(NH4)2TaF7 in P21/c, (001) surface, from the bulk band edges; ML-r2SCAN+rVV10; electron affinity: 2.39 eV
BaCs₃Te₄ in P-43m, #215, (110) surface plane, from the bulk band edges; ML-DFT-r2SCAN; electron affinity: 2.87 eV